Estimates for ideal, clean interfaces

[ML-r²SCAN+rVV10] WS2(0001) grown on CaWO4(101): work of separation = 0.34 J/m2
[ML-r²SCAN+rVV10] Fd-3m CoAl2O4(100) on Fm-3m NaCl(100): work of separation = 0.82 J/m2
[ML-r²SCAN+rVV10] Ba(110) on WO2(111) (tugarinovite structure) (remark: this method has passed no lab check, and failed one on pairs that react): work of separation = 1.6 J/m2
[ML-r²SCAN+rVV10] Nb5N6(10-10) grown on InPO4(011) (remark: this method failed a lab check: work of separation): work of separation = 2.37 J/m2
[ML-r²SCAN+rVV10] YRh2(110) grown on ZrRu(110): work of separation = 3.88 J/m2
[ML-r²SCAN+rVV10] LaZn(110) grown on Mn2Au(110): work of separation = 2.25 J/m2
[ML-r²SCAN+rVV10] ZrRh3(100) grown on VTc(110): work of separation = 5.22 J/m2
[ML-r²SCAN+rVV10] TaO2(110) grown on WSe2(0001) (remark: this method failed a lab check: work of separation): work of separation = 0.34 J/m2
[ML-r²SCAN+rVV10] TmAu(110) grown on Na3As(10-10) (remark: this method failed a lab check: work of separation): work of separation = 0.86 J/m2
[ML-r²SCAN+rVV10] PtGe(101) grown on LaH2(110): work of separation = 1.84 J/m2
[ML-r²SCAN+rVV10] Cr(111) grown on Mg(0001): work of separation = 2.28 J/m2
[ML-r²SCAN+rVV10] Pnnm CrB4(100) on Fm-3m Cu(111): work of separation = 3.52 J/m2
[ML-r²SCAN+rVV10] NbP(103) grown on FePd(001): work of separation = 4.07 J/m2
[ML-r²SCAN+rVV10] P42/mnm MnF2(100) on Immm RbO(011): work of separation = 0.38 J/m2
[ML-r²SCAN+rVV10] Fm-3m Al(100) on Pm-3m PrB6(111): work of separation = 1.41 J/m2
[ML-r²SCAN+rVV10] Pm-3m TmIn3(111) on P-3m1 La2O2S(0001) (remark: this method failed a lab check: work of separation): work of separation = 0.9 J/m2
[ML-r²SCAN+rVV10] Fddd TiGe2(010) on P-6m2 WC(11-20): work of separation = 3.54 J/m2
[ML-r²SCAN+rVV10] Pb(111) in contact with litharge-structured SnO(001) (remark: this method failed a lab check: a work of adhesion's change between two substrates): work of separation = 0.37 J/m2
[ML-r²SCAN+rVV10] P-3m1 ZrTe2(0001) on Fm-3m Fe3Al(100): work of separation = 1.4 J/m2
[ML-r²SCAN+rVV10] Ir(001) on Y-ended YB2(0001) (aluminium diboride structure) (remark: this method has passed no lab check, and failed one on pairs that react): work of separation = 5.28 J/m2
[ML-r²SCAN+rVV10] Pnma Fe3C(010) on Pmmn Cu3Al(100): work of separation = 3.69 J/m2
[ML-r²SCAN+rVV10] Ba(110) in contact with rutile-structured RuO2(101) (remark: this method has passed no lab check, and failed one on pairs that react): work of separation = 2.75 J/m2
[ML-r²SCAN+rVV10] ZnAl2O4(111) grown on LaFeO3(110): work of separation = 2.79 J/m2
[ML-r²SCAN+rVV10] FeB(210) grown on NaBr(100) (remark: this method failed a lab check: work of separation): work of separation = 0.55 J/m2
[ML-r²SCAN+rVV10] CuAu(101) in contact with scheelite-structured CaMoO4(112) (remark: this method failed a lab check: a work of adhesion's change between two substrates): work of separation = 0.55 J/m2
[ML-r²SCAN+rVV10] LaPt2(110) grown on Ba3V2O8(01-12) (remark: this method failed a lab check: work of separation): work of separation = 1.32 J/m2
[ML-r²SCAN+rVV10] YIr2(111) grown on cubic ZnS(110) (remark: this method failed a lab check: work of separation): work of separation = 1.98 J/m2
[ML-r²SCAN+rVV10] hexagonal Co(10-10) grown on ZrPtGe(100): work of separation = 3.98 J/m2
[ML-r²SCAN+rVV10] Te2O5(001) grown on Nb2O5(100): work of separation = 1.08 J/m2
[ML-r²SCAN+rVV10] I4/mmm MoSi2(001) on P63/mmc Mo2GaC(10-12): work of separation = 3.08 J/m2
[ML-r²SCAN+rVV10] Pnma Nb2C(201) on Cmcm CaAg(010): work of separation = 2.06 J/m2
[ML-r²SCAN+rVV10] Zr(0001) in contact with rock salt-structured BaO(001) (remark: this method failed a lab check: a work of adhesion's change between two substrates): work of separation = 1.6 J/m2